ML-r2SCAN+rVV10 predicts that amorphous Al23.7Hf17.1O37.9N21.3 (remark: a learned potential made the glass) has a density of 6.5 g/cm³.
ML-r²SCAN gives the (011) surface of Th2Sc10Ga2TeN11 [Ima2] a work function of 3.0 eV.
ML-r²SCAN gives cubic Hf3TaC4 [Pm-3m, No. 221] a formation energy of -1.0 eV/atom.
ML-r²SCAN gives tetragonal LuHfSc2Zn6 [P4/mmm, No. 123] an estimated band gap of 0.0 eV.